Al2BaGeO6 [No. 15] by ML-r2SCAN with spin–orbit coupling → valence spin splitting 0.00 meV